Crystal & Symmetry & System & Method & Remark & Result \\
\hline
Mg$_2$SbN$_3$ (010) surface & Cmc2$_1$ & - & an ML model of the study of adsorption in HSE06+D4 (starting from r2SCAN+rVV10's structures) & - & adsorption energy of S by HSE06+D4 -0.58 eV \\
amorphous Si73Mg27 oxide & - & - & an ML model of a learned potential & - & density 2.36 g/cm³ \\
ZnAuPr (010) surface & Pnma & - & ML-DFT (r2SCAN) & - & work function 3.53 eV \\
Ga$_3$VLaO$_8$ & P2$_1$ & - & ML-r2SCAN+rVV10 & - & shear modulus 43.2 GPa \\
Ti$_{28}$Ge$_{12}$Si$_2$C$_{21}$ & P-3 & - & ML-DFT (r2SCAN) & - & energy of formation -0.80 eV/atom \\
La0.5Bi0.5ScO3/BaTiO3 on SrZr0.25Ti0.75O3(001) & - & - & an ML model of a dielectric-dependent hybrid+SOC & this method failed a lab check & hole barrier from the first layer into the second 0.74 eV \\
YBi$_2$Rb$_3$S$_6$ & C2/m & - & ML-r2SCAN+rVV10 & - & estimated band gap 2.52 eV \\
PtMnBa$_2$O$_6$ (10-10) surface & P-3m1 & - & ML-r2SCAN+U & - & ionization energy 3.88 eV \\
β-Al$_{0.5}$In$_{0.25}$Lu$_{1.25}$O$_3$/β-Al$_{1.25}$Ga$_{0.75}$O$_3$, strained to β-Al$_{0.5}$Ga$_{1.5}$O$_3$ (010) & - & - & an ML model of a dielectric-dependent hybrid+SOC & this method failed a lab check & electron barrier from the first layer into the second 0.18 eV \\
Pb(100)/ML ZrNCl & - & - & ML-r2SCAN+rVV10 & - & unrelaxed work of separation 0.28 J/m² \\
ZnCO$_3$ (zinc(II) carbonate) & R-3c & F substitutional on O (F$_\text{O}$) & ML-hybrid DFT (HSE06) & further charges may be stable & transition level above valence band (0/-1) 4.22 eV \\
Ti$_{63}$Cu$_{19}$Si$_{18}$ metallic glass & - & - & ML-DFT (r2SCAN) & a learned potential made the glass; the modulus is about 15% above a fully relaxed glass's & Young's modulus 122 GPa \\
In0.0625Al0.9375As0.25P0.75/In0.5Al0.25Ga0.25P on GaAs(110) & - & - & ML-HSE06+SOC & this method failed a lab check & electron barrier from the first layer into the second 0.32 eV \\
Pm-3m KMgF3(100) on Fm-3m YP(100) & - & - & ML-r2SCAN+rVV10 & this method failed a lab check & work of separation 0.82 J/m² \\
amorphous As40Ge31Te29 & - & - & ML-r2SCAN+rVV10 & a learned potential made the glass & formation energy 0.09 eV/atom \\
Ti$_4$Al$_4$BaO$_{15}$ & Cm & - & ML-DFT-PBEsol & without LO-TO splitting & top optical phonon 851 cm-1 \\